Estimates, from a fitted model

# ML-estimated melting point [kelvins]
Ge7Ru3 is 1490
Na8Ce26In9 is 946
Na2ZnO2 is 1231
LaAgF4 is 1145
Mn2Pb3Si4O13 is 1316
BeGeHgO4 is 1371
K0.44Cs0.56Cl is 904
ScCd2 is 1304
MnBiPt is 1197
Cs4FeS3 is 1098
Sr2Sn2BF11 is 834
TlGdS2 is 1572
TiCo2Sb is 1657
H3SePO3 is 454
GaRu3Br12 is 563
ZnGeSb2 is 770